Estimated by a model fitted to DFT

Calculations on the strontium-arsenic pair (Sr_Hf–As_O) in monoclinic HfO2 in P21/c, No. 14 with ML-HSE06 yield a binding energy E_b for Fermi level at the host's own trapped hole's level (energy cost of separating the pair) of 0.89 eV.
Calculations on the nitrogen-hafnium pair (N_S–Hf_Zn) in sphalerite (ZnS) with estimated HSE06 yield a binding energy E_b for (Hf_Zn-N_S)^• formed from Hf_Zn^•• + N_S′ (energy cost of separating the pair) of 1.45 eV.
Calculations on the silicon-lutetium pair (Si_Sn–Lu_Sn) in tetragonal rutile SnO2 with ML-estimated HSE06 yield a binding energy E_b for (Lu_Sn-Si_Sn)′ formed from Lu_Sn′ + Si_Sn^× (energy cost of separating the pair) of 0.31 eV.
Calculations on the lithium-titanium pair (Li_i–Ti_Si) in 4H-SiC with ML-estimated HSE06 yield a binding energy E_b for Fermi level in the middle of the gap (energy cost of separating the pair) of 0.48 eV.
Calculations on Mg on W's site next to interstitial N in 2H-WSe2 in P63/mmc with surrogate HSE06 yield a binding energy E_b for (Mg_W-N_i)^• formed from Mg_W^× + N_i^• (energy cost of separating the pair) of 1.83 eV.
Calculations on Al on C's site next to interstitial Ni in C in Fd-3m with ML-predicted HSE06 yield a binding energy E_b for (Al_C-Ni_i)′ formed from Al_C′ + Ni_i^× (energy cost of separating the pair) of 0.63 eV.
Calculations on the potassium-tellurium pair (K_i–Te_P) in zinc-blende GaP with surrogate HSE06 yield a binding energy E_b for (Te_P-K_i)^× formed from Te_P^• + K_i^• + 2 e⁻ (energy cost of separating the pair) of -0.24 eV.
Calculations on interstitial Cu next to interstitial Cu in wurtzite BeO in P63mc with ML-predicted HSE06 yield a binding energy E_b for neutral pair from neutral constituents (energy cost of separating the pair) of 2.57 eV.
With ML-predicted HSE06, we obtain for the tantalum-antimony pair (Ta_Ga–Sb_Ga) in wurtzite GaN in P63mc, No. 186 a binding energy E_b for neutral pair from neutral constituents (energy cost of separating the pair) of 0.44 eV.
Calculations on the carbon-arsenic pair (C_O–As_Ge) in quartz-type GeO2 with ML-HSE06 yield a binding energy E_b for (As_Ge-C_O)^•• formed from As_Ge^• + C_O^• (energy cost of separating the pair) of 0.44 eV.
With estimated HSE06, we obtain for the nitrogen-zinc pair (N_i–Zn_Al) in 2H-AlN a binding energy E_b for (Zn_Al-N_i)′ formed from Zn_Al′ + N_i^× (energy cost of separating the pair) of 0.32 eV.
Calculations on the lithium-fluorine pair (Li_Ga–F_As) in CuAu-I ordered In0.5Ga0.5As (chemically ordered alloy) with ML-estimated HSE06 yield a binding energy E_b for Fermi level at the valence band maximum (energy cost of separating the pair) of 1.98 eV.
With ML-predicted HSE06, we obtain for N on O's site next to interstitial Fe in HfZrO4 in Pc (an ordered alloy) a binding energy E_b for Fermi level at the conduction band minimum (energy cost of separating the pair) of 0.06 eV.
With estimated HSE06, we obtain for the indium-chlorine pair (In_Si–Cl_Si) in diamond cubic Si a binding energy E_b for (Cl_Si-In_Si)^× formed from Cl_Si^• + In_Si′ (energy cost of separating the pair) of 1.64 eV.
With surrogate HSE06, we obtain for the hydrogen-carbon pair (H_i–C_Zn) in B4 ZnO a binding energy E_b for Fermi level at the conduction band minimum (energy cost of separating the pair) of 1.8 eV.
With ML-HSE06, we obtain for the beryllium-aluminum pair (Be_In–Al_In) in bixbyite In2O3 in Ia-3, No. 206 a binding energy E_b for (Al_In-Be_In)^× formed from Al_In^× + Be_In^× (energy cost of separating the pair) of 0.15 eV.